| Formula | Symmetry | Case | Functional | Result |
|---|---|---|---|---|
| La7CeTe8Br8 | Cmc2_1 | - | ML-r2SCAN | κL (avg., isotopically pure, 300 K, r2SCAN-BTE) 0.83 W m-1 K-1 |
| MgSb2Te4 | C2/m | at 300 K | ML-r2SCAN+rVV10 | lattice contribution to thermal conductivity in the isotopically pure limit 1.36 W m-1 K-1 |
| LiZnVO4 (lithium zinc vanadate) | Cmcm | temperature: 300 K | ML-r2SCAN | lattice contribution to thermal conductivity in the isotopically pure limit 5.6 W m-1 K-1 |
| BaGa4Sn5Ge2O16 | P21/c | at 300 K | ML-r2SCAN | lattice contribution to thermal conductivity in the isotopically pure limit 1.58 W m-1 K-1 |